* Ag2ZrS3 (C2/m), (40-1) surface, from the bulk band edges: ML-HSE06 valence band maximum below the vacuum level 6.23 eV